Estimates, from a fitted model

The ML-estimated linear thermal expansion coefficient of LuCl6 (Pm-3m) takes the value 23.3 ×10⁻⁶ K⁻¹. The tabulated ML-estimated coefficient of linear thermal expansion of TlCo3 is 16.4 10⁻⁶/K. The room-temperature ML-estimated linear thermal expansion coefficient in HfC0.282Si0.658 is 8.0 10⁻⁶/K.